{"compound": "Hf2Ni deposited on ZnS (001)", "method": "ML-r2SCAN with HSE06 band edges", "remark": "this method failed a lab check", "n-SBH [eV]": 1.02}